Please note that all values here are machine-learned estimates of the indicated method's results, not actual calculations or measurements. Some random noise has been added.

ML-predicted hybrid DFT (HSE06) predicts the interstitial binding energy (relative to the existing neutral cluster and a distant neutral interstitial, positive if bound) for the Pt_i defect attached to a single PV defect in α-Ge to be 4.1 eV.
The short answer is that the ML-predicted hybrid DFT (HSE06) binding energy (isolated defects minus complex) for neutral defects for the (Cl(i) + Pd(Ge)) complex in diamond-cubic germanium is 0.9 eV.
Note that the ML-predicted DFT (r2SCAN) work of adhesion (energy per area to part the interface into relaxed surfaces, leaving the impurity where the energy is lower) for the nickel monoaluminide (110)-on-N-terminated ditantalum nitride ($\bar{1}$2$\bar{1}$1) interface carrying an amount of carbon equivalent to 0.75 ML (remark: not checked against measurements) is 1.8 J m-2.
For the association energy for neutral defects (positive = bound) for C on N's site next to interstitial Na in beta-Si3N4 (P63/m), the ML-predicted hybrid DFT (HSE06) value is 3.65 eV.
The ML-predicted hybrid DFT (HSE06) data give the Eb (> 0 is attractive) for neutral pair from neutral constituents for a Si vacancy defect adjacent to Br substituting for O (Vac_{Si}–Br_{O}) in zircon-type ZrSiO4 as about 8.8 eV.
For Bi on Ge's site next to Fe on Ge's site in diamond-cubic Ge (Fd-3m), the pairing energy (> 0 is attractive) for neutral defects expected from ML-predicted hybrid DFT (HSE06) is about 1.42 eV.
The ML-predicted hybrid DFT (HSE06) number for the binding energy Eb (energy cost of separating the pair) for neutral pair from neutral constituents of vanadium on C's site next to interstitial Li in C (Fd-3m) is about 1.3 eV.
We consider Zn_i–N_Si in Si, for which the ML-predicted hybrid DFT (HSE06) complex binding energy (neutral defects, > 0 is attractive) is 2.57 eV.
The ML-predicted DFT (r2SCAN) prediction for the work of separation after relaxation of tantalum(110) deposited over 10.3 chlorine atoms per square nanometre on dinickel silicide (100) (remark: not checked against measurements) is 0.31 J m-2.
